Neural-network predictions for known or invented materials (not calculations).

formula & theory & remark & electron barrier [eV] \\
\hline
cubic TiW(100) [bcc (100)] deposited on tetragonal ScPO$_4$(110) & ML-r2SCAN+rVV10 with HSE06 band edges & this method failed a lab check & 1.5 \\
α-V$_2$C(010) deposited on rhombohedral B$_6$As(10$\bar{1}$1) & ML-r2SCAN+rVV10 with HSE06 band edges & this method failed a lab check & 1.4 \\
hexagonal Co(0001) deposited on tetragonal TeO$_2$(110) & ML-r2SCAN+rVV10 with HSE06 band edges & this method failed a lab check & 2.1 \\
bcc Na(111) deposited on ε-GaSe(0001) & ML-r2SCAN+rVV10 with HSE06 band edges & this method failed a lab check & 0.2 \\
P63/mmc Lu(10-10) on Fd-3m Co3O4(100) & ML-r2SCAN+rVV10 with HSE06 band edges & this method failed a lab check & 1.1 \\
tetragonal TiAl(110) deposited on InSe(0001) (P$\bar{6}$m2), fit 2 & ML-r2SCAN+rVV10 with HSE06 band edges & this method failed a lab check & 0.4 \\
β-Mo$_2$N(101) deposited on PbFCl-type LaSF(001) & ML-r2SCAN+rVV10 with HSE06 band edges & this method failed a lab check & -0.1 \\
P-3m1 Ni2In3(01-11) on F-43m ErAuSn(100) & ML-r2SCAN+rVV10 with HSE06 band edges & this method failed a lab check; 4f levels left out & 0.1 \\
WC-type ZrTe(10$\bar{1}$0) deposited on spinel Mg$_2$GeO$_4$(110), fit 2 & ML-r2SCAN+rVV10 with HSE06 band edges & this method failed a lab check & 1.4 \\
C15 ScNi$_2$(111) deposited on orthorhombic Bi$_2$TeO$_5$(100) & ML-r2SCAN+rVV10 with HSE06 band edges & this method failed a lab check & 0.9 \\
cubic Ir(110) deposited on cubic InAs(110) & ML-r2SCAN+rVV10 with HSE06 band edges & this method failed a lab check & -0.4 \\
hcp Os(0001) deposited on CaFe2O4-type SrY$_2$O$_4$(001) & ML-r2SCAN+rVV10 with HSE06 band edges & this method failed a lab check & 2.2 \\
B$_{27}$-TiB(101) deposited on orthorhombic ThS$_2$(001) & ML-r2SCAN+rVV10 with HSE06 band edges & this method failed a lab check & -0.1 \\
Cmcm ScGe2(010) on P63/mmc YCuO2(11-20) & ML-r2SCAN+rVV10 with HSE06 band edges & this method failed a lab check & 1.2 \\
hexagonal Mg(0001) deposited on hexagonal Na$_3$Sb(0001) & ML-r2SCAN+rVV10 with HSE06 band edges & this method failed a lab check & 0.1 \\
Fm-3m Ag(110) on R-3m B6P(0001), fit 3 & ML-r2SCAN+rVV10 with HSE06 band edges & this method failed a lab check & 1.5 \\
tetragonal TiAl$_3$(001) deposited on monoclinic GaTe(20$\bar{1}$) & ML-r2SCAN+rVV10 with HSE06 band edges & this method failed a lab check & 0.9 \\
hexagonal Cr$_2$AlC(0001) deposited on orthorhombic AgCu$_2$PS$_4$(010) & ML-r2SCAN+rVV10 with HSE06 band edges & this method failed a lab check & 1.8 \\
orthorhombic RuB$_2$(001) deposited on monoclinic Y$_2$GeO$_5$(20$\bar{1}$), fit 3 & ML-r2SCAN+rVV10 with HSE06 band edges & this method failed a lab check & 1.8 \\
WC-type ZrTe(10$\bar{1}$1) deposited on tetragonal Sr$_2$TiO$_4$(001) & ML-r2SCAN+rVV10 with HSE06 band edges & this method failed a lab check & -0.1 \\
R-3m Bi(0001) on P42/mnm ZnSb2O6(100) & ML-r2SCAN+rVV10 with HSE06 band edges & this method failed a lab check & -0.3 \\
Pm-3m LuMg(110) on P63/mmc SrIn2P2(0001), fit 2 & ML-r2SCAN+rVV10 with HSE06 band edges & this method failed a lab check & 0.8 \\
P-6m2 NbN(10-10) on Pm-3m TlBr(110) & ML-r2SCAN+rVV10 with HSE06 band edges & this method failed a lab check & 1.2 \\
C15 ZrW$_2$(111) deposited on rhombohedral Sb$_2$TeSe$_2$(0001) & ML-r2SCAN+rVV10 with HSE06 band edges & this method failed a lab check & 0.0 \\